Estimates for ideal, clean interfaces

With ML-r²SCAN+rVV10, we obtain for the P-62m Pt2Ge(10-10)/R-3m BaNiF6(10-10) interface (remark: this method failed a lab check: work of separation) an interfacial work of separation of 1.1 J m-2.
Calculations on the F-43m InSb(110)/Immm LiC(101) interface with ML-r²SCAN+rVV10 yield an interfacial work of separation of 0.3 J m-2.
Calculations on Pm-3m TmTl(110) on Fm-3m HgPo(110) with ML-r²SCAN+rVV10 yield an interfacial work of separation of 1.9 J m-2.
With ML-r²SCAN+rVV10, we obtain for the Pm-3m NbIr3(111)/Pm-3m MgAu(110) interface an interfacial work of separation of 3.3 J m-2.
With ML-r²SCAN+rVV10, we obtain for an Os(0001)/Li3PO4(110) stack (remark: this method failed a lab check: a work of adhesion's change between two substrates) an interfacial work of separation of 0.8 J m-2.
With ML-r²SCAN+rVV10, we obtain for the Fm-3m YSe(100)/Pmmn RuB2(110) interface an interfacial work of separation of 2 J m-2.
With ML-r²SCAN+rVV10, we obtain for the Cmcm ZrSi(001)/R-3m B13C2(0001) interface an interfacial work of separation of 3.2 J m-2.
With ML-r²SCAN+rVV10, we obtain for the P4_2/mnm V8N(100)/P2_13 CoSi(110) interface an interfacial work of separation of 4.7 J m-2.
With ML-r²SCAN+rVV10, we obtain for the Fm-3m Na2Te(110)/I-43d Sc4C3(110) interface an interfacial work of separation of 1 J m-2.
Calculations on a La(111)/LiGaO2(100) stack with ML-r²SCAN+rVV10 (remark: this method failed a lab check: a work of adhesion's change between two substrates) yield an interfacial work of separation of 2.4 J m-2.
Calculations on the Pm-3m TbHg(111)/Pm-3m ZrRu(110) interface with ML-r²SCAN+rVV10 yield an interfacial work of separation of 3 J m-2.
Calculations on the P6_3/mmc Zr(10-10)/Pnma NiGe(011) interface with ML-r²SCAN+rVV10 yield an interfacial work of separation of 4.6 J m-2.